Estimated by a model fitted to DFT

NdZn(110)/RbSmO2(10-14) interface by ML-predicted r²SCAN+rVV10 (remark: this method failed a lab check: work of separation) -> work of separation 1.2 J/m²
P4/mmm SrNb4O6(001) on Fm-3m LiCl(100) by ML-predicted r²SCAN+rVV10 (remark: this method failed a lab check: work of separation) -> work of separation 0.8 J/m²
BaNb4O6(100)/Cu2CdGeSe4(001) interface by ML-predicted r²SCAN+rVV10 (remark: this method failed a lab check: work of separation) -> work of separation 1.8 J/m²
Pnma AlO2H(100) on P63/mmc MoSe2(0001) by ML-predicted r²SCAN+rVV10 -> work of separation 0.3 J/m²
Cr3C(001)/CuAu(110) interface by ML-predicted r²SCAN+rVV10 -> work of separation 3.9 J/m²
TaMoN(001)/MoB2(10-14) interface by ML-predicted r²SCAN+rVV10 -> work of separation 2.5 J/m²
MoP(10-10)/DyH2(111) interface by ML-predicted r²SCAN+rVV10 -> work of separation 2.4 J/m²
P6/mmm YbSi2(11-20) on Fm-3m Rb2SnCl6(111) by ML-predicted r²SCAN+rVV10 (remark: this method failed a lab check: work of separation) -> work of separation 0.6 J/m²
CaO(110) covered by Li(110) by ML-predicted r²SCAN+rVV10 (remark: this method failed a lab check: a work of adhesion's change between two substrates) -> work of separation 1.5 J/m²
InBi(102)/ZrSi2(001) interface by ML-predicted r²SCAN+rVV10 -> work of separation 1 J/m²
RbSmSe2(0001)/CsICl2(11-20) interface by ML-predicted r²SCAN+rVV10 -> work of separation 0.3 J/m²
Cmcm Hf3AlN(010) on P-4m2 CdZnTe2(100) [zincblende (110)] by ML-predicted r²SCAN+rVV10 (remark: this method failed a lab check: work of separation) -> work of separation 2.1 J/m²
SnWO4(010)/GaF3(0001) interface by ML-predicted r²SCAN+rVV10 -> work of separation 0.8 J/m²
LiPd(0001)/MgBr2(0001) interface by ML-predicted r²SCAN+rVV10 (remark: this method failed a lab check: work of separation) -> work of separation 0.4 J/m²
NdZn(100)/Bi2Te2S(0001) interface by ML-predicted r²SCAN+rVV10 (remark: this method failed a lab check: work of separation) -> work of separation 1.8 J/m²
Pm-3m TbHg(111) on Fm-3m Co2MnSi(111) by ML-predicted r²SCAN+rVV10 -> work of separation 3.6 J/m²
YZn(111)/MgPd(111) interface by ML-predicted r²SCAN+rVV10 -> work of separation 3.2 J/m²
MoC(10-10)/LaPd3(111) interface by ML-predicted r²SCAN+rVV10 -> work of separation 3.2 J/m²
Ti(10-11)/4H SiC(10-10) interface by ML-predicted r²SCAN+rVV10 (remark: this method failed a lab check: work of separation) -> work of separation 4.9 J/m²
Fd-3m TiW(110) [bcc (110)] on Fd-3m Si(110) by ML-predicted r²SCAN+rVV10 (remark: this method failed a lab check: work of separation) -> work of separation 3.8 J/m²
ZrTe2(0001)/NbAu2(11-20) interface by ML-predicted r²SCAN+rVV10 -> work of separation 1.2 J/m²
YH2(111)/Pt3Ge(101) interface by ML-predicted r²SCAN+rVV10 -> work of separation 2.8 J/m²
Gd2BiO2(001)/NbB2(0001) interface by ML-predicted r²SCAN+rVV10 -> work of separation 3.3 J/m²
Mg(10-11)/NdMg2(111) interface by ML-predicted r²SCAN+rVV10 -> work of separation 1.6 J/m²